Estimates for ideal, clean interfaces

## InBr(010) [Cmcm] on a TlBiTe₂(10-14) [R-3m] substrate
ML-estimated r2SCAN+rVV10 results
work of separation: 0.39 J/m²

## LaS(100) [Fm-3m] on a CuGaTe₂(110) [I-42d] substrate
ML-estimated r2SCAN+rVV10 results
remark: this method failed a lab check: work of separation
work of separation: 1.14 J/m²